Gd₂Y₃Ga₁₃Au₂ [Immm]
functional: ML-DFT-r2SCAN
fraction of incident sunlight absorbed by an opaque specimen: 39.0 %

ordered SrCr₃Si₀.₅Ge₂.₅ [P4₂mc]
functional: ML-DFT-r2SCAN
fraction of incident sunlight absorbed by an opaque specimen: 52.6 %

Al3Zn3InGa9 [I-4]
functional: ML-DFT-r2SCAN
fraction of incident sunlight absorbed by an opaque specimen: 19.0 %

PtRh₅ [C2/m]
functional: ML-DFT-r2SCAN
fraction of incident sunlight absorbed by an opaque specimen: 15.9 %

LaIrPdAg₂ [P4/nmm]
functional: ML-DFT-r2SCAN
fraction of incident sunlight absorbed by an opaque specimen: 42.9 %

LaPdCuMg [F4̄3m]
functional: ML-DFT-r2SCAN
fraction of incident sunlight absorbed by an opaque specimen: 37.0 %

Ca₉Ta₃Cu₂Ir₂Rh₁₈ [Pm]
functional: ML-DFT-r2SCAN
fraction of incident sunlight absorbed by an opaque specimen: 39.4 %

TaRuRhIr [P1̄]
functional: ML-DFT-r2SCAN
fraction of incident sunlight absorbed by an opaque specimen: 36.9 %

ordered Zr₀.₂Hf₀.₈C [I4/m]
functional: ML-DFT-r2SCAN
fraction of incident sunlight absorbed by an opaque specimen: 51.2 %

CeNb₄S₈ [F4̄3m]
functional: ML-DFT-r2SCAN
fraction of incident sunlight absorbed by an opaque specimen: 67.8 %

Cr3Sr2Se2 [R-3m]
functional: ML-DFT-r2SCAN
fraction of incident sunlight absorbed by an opaque specimen: 64.3 %

NbPdCu₄ [F4̄3m]
functional: ML-DFT-r2SCAN
fraction of incident sunlight absorbed by an opaque specimen: 39.6 %

La₅MgIn₄ [P4/mmm]
functional: ML-DFT-r2SCAN
fraction of incident sunlight absorbed by an opaque specimen: 39.6 %

CaPdTiAl [Cmc2₁]
functional: ML-DFT-r2SCAN
fraction of incident sunlight absorbed by an opaque specimen: 43.5 %

La₇ScSi₄Rh₇Au [Fmm2]
functional: ML-DFT-r2SCAN
fraction of incident sunlight absorbed by an opaque specimen: 45.6 %

Hf₆C₂NS₃ [C2/m]
functional: ML-DFT-r2SCAN
fraction of incident sunlight absorbed by an opaque specimen: 44.9 %

Yb₆RhSn₂Au [C2/m]
functional: ML-DFT-r2SCAN
fraction of incident sunlight absorbed by an opaque specimen: 47.4 %

Sc₃Rh₄Ga₂ [P3̄m1]
functional: ML-DFT-r2SCAN
fraction of incident sunlight absorbed by an opaque specimen: 45.7 %

Li₃In₃GaPd₄Ru₉ [P4/mmm]
functional: ML-DFT-r2SCAN
fraction of incident sunlight absorbed by an opaque specimen: 31.6 %

Ho2Fe3B6 [Cmmm]
functional: ML-DFT-r2SCAN
fraction of incident sunlight absorbed by an opaque specimen: 46.3 %

Pd₅BSb₃ [P6₃/mcm]
functional: ML-DFT-r2SCAN
fraction of incident sunlight absorbed by an opaque specimen: 37.8 %

HfTaNi₂Pd₂ [Cmcm]
functional: ML-DFT-r2SCAN
fraction of incident sunlight absorbed by an opaque specimen: 48.8 %

ZrAu₂Al₂ [R32]
functional: ML-DFT-r2SCAN
fraction of incident sunlight absorbed by an opaque specimen: 46.5 %

MgPt6Al8 [R-3]
functional: ML-DFT-r2SCAN
fraction of incident sunlight absorbed by an opaque specimen: 46.4 %

Li₃Cu₆HgPt₄Au₂ [I4̄m2]
functional: ML-DFT-r2SCAN
fraction of incident sunlight absorbed by an opaque specimen: 33.2 %

SrAg2SiTe4 [I222]
functional: ML-r2SCAN+rVV10
fraction of incident sunlight absorbed by an opaque specimen: 69.4 %

La₄₀In₇BiO₃₂ [P6̄m2]
functional: ML-r2SCAN+rVV10
fraction of incident sunlight absorbed by an opaque specimen: 53.2 %

Li₂Mg₅Ga₂Au₂ [P4/m]
functional: ML-DFT-r2SCAN
fraction of incident sunlight absorbed by an opaque specimen: 26.4 %

La₃AgO₂ [I4/mmm]
functional: ML-DFT-r2SCAN
fraction of incident sunlight absorbed by an opaque specimen: 47.2 %

Sr₃PaPu₂N₆ [C2/m]
functional: ML-DFT-r2SCAN
fraction of incident sunlight absorbed by an opaque specimen: 75.7 %

ordered Zr₀.₅Ti₀.₅Ir [P4/mmm]
functional: ML-DFT-r2SCAN
fraction of incident sunlight absorbed by an opaque specimen: 42.8 %

Ba₂ScZn₃Ga₄ [P4̄m2]
functional: ML-DFT-r2SCAN
fraction of incident sunlight absorbed by an opaque specimen: 41.6 %